Ni(111) on an Al-terminated Ti₂AlC(0001) (211 MAX structure) substrate by ML-r²SCAN+rVV10 (remark: this method failed a lab check) -> interfacial work of separation 4.23 J/m^2
Pd(001) on a K-terminated KMgF₃(001) (cubic perovskite structure) substrate by ML-r²SCAN+rVV10 (remark: this method failed a lab check) -> interfacial work of separation 0.43 J/m^2
Ag(001) on a SrO-terminated SrTiO₃(001) (cubic perovskite structure) substrate by ML-r²SCAN+rVV10 (remark: this method failed a lab check) -> interfacial work of separation 0.68 J/m^2
Tl(0001) on LaInO3(001) (orthorhombic perovskite structure) by ML-r²SCAN+rVV10 (remark: this method failed a lab check) -> interfacial work of separation 0.71 J/m^2
Au(001) on a RuO₂(100) (rutile structure) substrate by ML-r²SCAN+rVV10 (remark: this method failed a lab check) -> interfacial work of separation 1.11 J/m^2
TiAl(101) on a TiN(110) (rock salt structure) substrate by ML-r²SCAN+rVV10 (remark: this method failed a lab check) -> interfacial work of separation 3.46 J/m^2
Cd(0001) on ZrO2(001) (baddeleyite structure) by ML-r²SCAN+rVV10 (remark: this method failed a lab check) -> interfacial work of separation 0.56 J/m^2
TiN(001) on a BeAl₂O₄(100) (olivine structure) substrate by ML-r²SCAN+rVV10 (remark: this method failed a lab check) -> interfacial work of separation 1.34 J/m^2
Mo(110) on BeAl2O4(101) (olivine structure) by ML-r²SCAN+rVV10 (remark: this method failed a lab check) -> interfacial work of separation 1.83 J/m^2
Os(0001) on a Ga₂O₃(010) (β-gallia structure) substrate by ML-r²SCAN+rVV10 (remark: this method failed a lab check) -> interfacial work of separation 2.41 J/m^2
Cu(001) on a Si-terminated La₂SiO₅(010) (X1 oxyorthosilicate structure) substrate by ML-r²SCAN+rVV10 (remark: this method failed a lab check) -> interfacial work of separation 0.89 J/m^2
Tl(0001) on a BaF₂(110) (fluorite structure) substrate by ML-r²SCAN+rVV10 (remark: this method failed a lab check) -> interfacial work of separation 0.30 J/m^2
Re(0001) on a NaTaO₃(120) (orthorhombic perovskite structure) substrate by ML-r²SCAN+rVV10 (remark: this method failed a lab check) -> interfacial work of separation 1.21 J/m^2
Os(0001) on a Li₂O(111) (antifluorite structure) substrate by ML-r²SCAN+rVV10 (remark: this method failed a lab check) -> interfacial work of separation 0.68 J/m^2
Pt(001) on a Ta₂Si(101) (CuAl2 structure) substrate by ML-r²SCAN+rVV10 (remark: this method failed a lab check) -> interfacial work of separation 5.52 J/m^2
Na(110) on Ta3N5(110) (pseudobrookite structure) by ML-r²SCAN+rVV10 (remark: this method failed a lab check) -> interfacial work of separation 1.00 J/m^2
Re(0001) on CeO2(110) (fluorite structure) by ML-r²SCAN+rVV10 (remark: this method failed a lab check) -> interfacial work of separation 1.93 J/m^2
Li(110) on Ni2Si(210) (Co2Si structure) by ML-r²SCAN+rVV10 (remark: this method failed a lab check) -> interfacial work of separation 2.40 J/m^2
AgMg(110) on SrO-ended SrTiO3(001) (cubic perovskite structure) by ML-r²SCAN+rVV10 (remark: this method failed a lab check) -> interfacial work of separation 0.83 J/m^2
CoAl(110) on a V-terminated V₃Si(001) (A15 structure) substrate by ML-r²SCAN+rVV10 (remark: this method failed a lab check) -> interfacial work of separation 4.00 J/m^2
K(110) on a Mo-terminated MoC(0001) (tungsten carbide structure) substrate by ML-r²SCAN+rVV10 (remark: this method failed a lab check) -> interfacial work of separation 1.02 J/m^2
Pt₃Sn(111) on a NbC(001) (rock salt structure) substrate by ML-r²SCAN+rVV10 (remark: this method failed a lab check) -> interfacial work of separation 2.41 J/m^2
Al(111) on a Mo₂C(101) (ζ-Fe2N structure) substrate by ML-r²SCAN+rVV10 (remark: this method failed a lab check) -> interfacial work of separation 3.42 J/m^2
Au(111) on an YTaO₄(010) (M′-fergusonite structure) substrate by ML-r²SCAN+rVV10 (remark: this method failed a lab check) -> interfacial work of separation 0.51 J/m^2